At the ML-r2SCAN level, AgIn₃Sr (Cmc2₁) shows an absorptive part of the interband relative permittivity at 3 eV of 12.8.